Approximate values from a learned model for possibly hypothetical materials (not first-principles results)

amorphous Co39B33La28 oxide / ML-r2SCAN (remark: a learned potential made the glass) / static dielectric constant: 14
rhombohedral Fr2SrTaO3F3 in R3m / ML-r2SCAN / bulk modulus: 59 GPa
MgZnTe2 in Pmc21, Mg migration by the vacancy mechanism, charge: 2, path: the easiest / ML-HSE06 on a learned potential's paths / migration barrier: 0.8 eV
In0.125Al0.25Ga0.625Sb/AlxGa1−xSb (x = 0.25) on GaSb(110) / ML-HSE06 + spin-orbit coupling (remark: this method failed a lab check) / electron barrier from the first layer into the second: 0.0 eV
rhombohedral GaCu8Ge6 in R-3c / ML-PBEsol / bulk modulus: 111 GPa
triclinic MoAs2S in P-1 / ML-PBEsol / estimated band gap: 0.0 eV
amorphous Si95Ca5 oxynitride with 49% N / ML-r2SCAN (remark: a learned potential made the glass) / static dielectric constant: 6.6
rhombohedral HfTa3V2Mo6Ru4 in R32, point defect Vac_Ru^0, at the Ru-rich extreme / ML-r2SCAN / formation energy: 3.2 eV
P0.9B0.1O2.4 gate dielectric on GaAs / ML-r2SCAN with hybrid band edges (remark: a learned potential made the glass; this method failed a lab check) / electron barrier: 4.0 eV
Cs3Ti8O8C4 in P-3m1 / ML-r2SCAN / bulk modulus: 86 GPa
bilayer CoSe2 / ML-r2SCAN+rVV10 (remark: this method failed a lab check) / work of separation: 0.69 J/m²
H-terminated diamond(111) with a Sc5Si3 overlayer / ML-r2SCAN / interface energy: 0.5 J/m²
Cd3VTe4 in Pm-3m / ML-r2SCAN+rVV10 / formation energy: -0.4 eV/atom
W(110) deposited on Ta-terminated tungsten carbide-structured TaN(0001) / ML-r2SCAN+rVV10 (remark: this method failed a lab check) / work of separation: 6.4 J/m²
CaF2(110)/MgO(100) stack / ML-r2SCAN+rVV10 with HSE06 band edges / valence offset (film less substrate): -3.3 eV
cubic Y2Zr6N7 in Fm-3m / ML-r2SCAN / phonon-limited resistivity at 300 K: 35 μΩ cm
BL ZrBr / ML-r2SCAN+rVV10 (remark: this method failed a lab check) / work of separation: 0.28 J/m²
SrMnCoP2 in I-4m2 / ML-r2SCAN / bulk modulus: 64 GPa
SiZrO4 gate dielectric on GaSb / ML-r2SCAN with hybrid band edges (remark: a learned potential made the glass; this method failed a lab check) / electron barrier: 2.6 eV
tetragonal AcTi4MnGaAu3 in I-42m / ML-r2SCAN / bulk modulus: 103 GPa
amorphous Ti65Zr18Se17 / ML-r2SCAN (remark: a learned potential made the glass) / density: 5.3 g/cm³
monoclinic MnC4O5N in C2/c, point defect V_C / ML-HSE06 (remark: further charges may be stable) / transition level above valence band (+1/0): 0.4 eV
tetragonal KNaYNbO5 in P4/nmm, point defect V_O, at the chemical potential limit most favorable to the defect / ML-r2SCAN with HSE06 band edges (remark: further charges may be stable) / formation energy with Fermi level in mid gap: -1.0 eV
Co(0001) on NaCl(001) (rock salt structure) / ML-r2SCAN+rVV10 (remark: this method failed a lab check) / work of separation: 0.4 J/m²